Estimates for ideal, clean interfaces

compound	theory	remark	work of separation (WoS) [J m⁻²]
film of hexagonal Ru(10$\bar{1}$1) on cubic SrPd$_{2}$(111)	ML-r2SCAN+rVV10	-	2.86
film of cubic HfN(100) on rhombohedral Bi(0001)	ML-r2SCAN+rVV10	-	0.97
film of orthorhombic YSi(111) on cubic SrTiO$_{3}$(100)	ML-r2SCAN+rVV10	this method failed a lab check: work of separation	1.39
film of rhombohedral SbI$_{3}$(01$\bar{1}$2) on orthorhombic ZnSb(100)	ML-r2SCAN+rVV10	-	0.5